Estimates, from a fitted model

Columns: ML-estimated band gap [eV]; ML-estimated Vickers hardness [GPa]
MoH3I9 is 1.16, 0.83
ZnCuS2 is 1.50, 1.92
BaNiGeO4 is 3.66, 5.5
ScMn0.09Fe0.91O3 is 1.97, 8.9
Cu6VNbS8 (P-4m2, No. 115) is 1.70, 3.30
Ca0.88Ba0.12HfGe2O7 is 5.39, 7.1
RbB3Se5 is 2.67, 2.60
H9C4SeFO2 is 4.86, 1.34